# ML estimates for real and hypothetical materials (not calculations)

1L PtSe2 in contact with PtTe | ML-r2SCAN+rVV10 | work of separation without relaxation: 0.35 J m-2
LuSi/ZnO (0001) interface | ML-r2SCAN with HSE06 band edges (remark: this method failed a lab check) | electron Schottky barrier: -0.54 eV
Ga0.6Zr0.4O1.24N0.31 on GaN | ML-r2SCAN with hybrid band edges (remark: a learned potential made the glass; this method failed a lab check) | electron tunneling barrier: 0.91 eV
hexagonal Au3SbSe2 in P6_3/mmc, (0001) face | ML-r2SCAN+rVV10 | vacuum work function: 5.09 eV
tetragonal ThSbNSe2 in P4/nmm, Se/Sb site exchange, charge: 0 | ML-r²SCAN | energy cost of swapping two nearby atoms: 2.71 eV
monoclinic Cs2Li2VTe4 in Cm | ML-r2SCAN+rVV10 | modulus of rigidity (G): 7.8 GPa
Ti3Sb on Si(110) | ML-r2SCAN with HSE06 band edges (remark: this method failed a lab check) | electron Schottky barrier: 0.30 eV
ZrIr3 (100) [Pm-3m] deposited on Sc2O2S (0001) [P6_3/mmc] | ML-r2SCAN+rVV10 with HSE06 band edges (remark: this method failed a lab check) | electron Schottky barrier: 1.22 eV
cubic SrBe4SnO7 in F-43m | ML-r2SCAN+rVV10 | bulk elastic modulus: 197 GPa
PbI2 (0001) [P6_3mc] [4H polytype] deposited on Ga3PO7 (11-20) [R3m] | ML-r2SCAN+rVV10 with HSE06 band edges | valence-band edge of PbI2 above that of Ga3PO7: 1.61 eV
rhombohedral AgFeO2 in R-3m, Ag_i migration, ion charge: 1, path: the easiest | ML-r2SCAN on a learned potential's paths | migration energy barrier: 0.09 eV
β-(AlxIn1−x)2O3 (x = 0.75)/β-(AlxGa1−x)2O3 (x = 0.625) heterojunction grown on β-Ga2O3(010) | an ML model of a dielectric-dependent hybrid with spin–orbit coupling (remark: this method failed a lab check) | valence-band edge of β-Al1.5In0.5O3 above that of β-Al1.25Ga0.75O3: -0.19 eV
tetragonal CuGaSe2 in P-4m2, copper diffusion via vacancies, ion charge: 1, path: the easiest | ML-r2SCAN on a learned potential's paths | migration energy barrier: 0.89 eV
trigonal MgCa2As2 in P-3m1, at 300 K | ML-r2SCAN+rVV10 | k_L (no isotope scattering): 2.51 W/mK
rhombohedral BaSrPt in R3m | ML-r2SCAN+rVV10 | ΔH_f: -0.63 eV per atom
NbGe2/CdSe (0001) interface | ML-r²SCAN | interface energy per unit area: 1.03 J m-2
amorphous In2O3-ZnO-Ga2O3-ZrO2 (21.9 mol% In2O3, 20.5 mol% ZrO2 and 15.1 mol% Ga2O3, balance ZnO) | ML-r2SCAN+rVV10 (remark: a learned potential made the glass) | ρ: 5.92 g/cc
Ge in I41/amd, dilute Ga solute | ML-r²SCAN | enthalpy of solution from the pure element: 0.08 eV
triclinic LaSc7Ni16Ge24 in P-1, (111) face | ML-RPBE | DFT (RPBE) adsorption energy for N*: -0.03 eV
orthorhombic Zr4IrC2 in Cmcm, (023) face | ML-PBEsol | vacuum work function: 3.60 eV
hexagonal Si3SbTe2 in P6_3/mmc, (30-31) face | ML-r2SCAN+rVV10 | vacuum work function: 4.60 eV
triclinic C2H13NO12Se2U in P-1, N/H site exchange, charge: 0 | ML-r²SCAN | energy cost of swapping two nearby atoms: 0.58 eV
monoclinic La7Mn6As2F22 in P2_1/c | ML-r²SCAN | ΔH_f: -3.41 eV per atom
CeO2 (110) [Fm-3m] deposited on SiC (110) [F-43m] | ML-r2SCAN+rVV10 with HSE06 band edges | valence-band edge of CeO2 above that of SiC: -1.62 eV